These calculated values have been blurred a little, so none is exact.

What does approximate r2SCAN+rVV10 with HSE06 band edges give for the n-type barrier height of Ta2C(0001)/SrP(10-10) (remark: this method failed a lab check: a barrier's change between two metals on one substrate)? 0.5 eV.
With the approximate HSE06 hybrid DFT functional, the association energy (energy cost of separating the pair) for neutral defects for a nitrogen atom occupying an oxygen lattice site neighboring a tungsten atom occupying an indium lattice site in monoclinic indium gallium zinc oxide (P2/m, ordered mixed crystal) works out to 1.7 eV.
Using approximate r2SCAN+rVV10 with HSE06 band edges, we find that the valence band lineup (BiBrTe measured from ZrNI) for ZrNI on BiBrTe (remark: this method failed a lab check: barrier for holes) is about -0.72 eV.
Here the highest solute-jump saddle-point energy Esp for gallium-vacancy-assisted migration of gallium-site indium in wurtzite gallium mononitride (P63mc, q=-3) is given by approximate r2SCAN meta-GGA as about 1.26 eV.
Here the work per unit area to separate the interface into two free surfaces for a ScAl3(100)/tetragonal HfO2(001) stack (remark: this method failed a lab check: work of separation) is given by approximate r2SCAN+rVV10 as about 1.4 J/m^2.
Applied to Ga migration by the vacancy mechanism in Al2O3 (C2/m, θ-phase, on Al's site, paired with a vacancy of Al, charge -3), approximate HSE06 hybrid DFT gives the highest solute-jump saddle-point energy Esp as about 2.72 eV.
For a system consisting of a sulfur atom occupying an oxygen lattice site neighboring a strontium atom occupying a hafnium lattice site in monoclinic hafnium(IV) oxide (P21/c), the approximate PBE0 association energy (energy cost of separating the pair) for S_O^+4 + Sr_Hf^-2 → (S_O-Sr_Hf)^+2 is 2.91 eV.
With the approximate r2SCAN meta-GGA functional, the metastable trap level Et − Ev (+1/0) for a selenium monovacancy in zinc-blende ZnSe (F-43m) works out to about 0.5 eV.
Density functional theory with approximate r2SCAN meta-GGA puts the ΔE_seg (deepest site) for the Pt host with Ni solute at T = 400 K at 0.19 eV.
In approximate r2SCAN meta-GGA, the interfacial segregation energy (Ge bulk reference) associated with an interfacial Ga_Ge or Ga_Si defect in the Ge/Si(001) heterostructure (0.84×10¹⁴ atoms/cm²) is about 0.13 eV.
